Estimates for ideal, clean interfaces

At the ML-estimated r2SCAN+rVV10 level, hexagonal Co(10-11) covered by monoclinic Ta2Te3(20-1) shows a work of interfacial separation of 1.15 J/m².
According to ML-estimated r2SCAN+rVV10, P63/mmc Hf(0001) on Fm-3m LaBi(100) has a work of interfacial separation of 1.97 J/m².
According to ML-estimated r2SCAN+rVV10, tetragonal BaTiO3(100) covered by hexagonal MnTe(10-10) has a work of interfacial separation of 0.49 J/m².
At the ML-estimated r2SCAN+rVV10 level, monoclinic LaVO4(010) covered by cubic Ir(110) (remark: this method failed a lab check: work of separation) shows a work of interfacial separation of 1.24 J/m².